Approximate values from a learned model for known or invented materials:

At the ML-r²SCAN level, Al$_{2}$HfNiRu$_{2}$ [P-3m1, No. 164] shows a shear modulus G of 97 GPa.
At the ML-r²SCAN level, Al$_{2}$InP$_{3}$ [Cc, No. 9] shows a shear modulus G of 45 GPa.
According to ML-r²SCAN, AlGe$_{3}$Pd$_{6}$Y [P-6m2, No. 187] has a shear modulus G of 51 GPa.
According to ML-r²SCAN, Ba$_{14}$Co$_{9}$Y$_{7}$ [P-1, No. 2] has a shear modulus G of 8 GPa.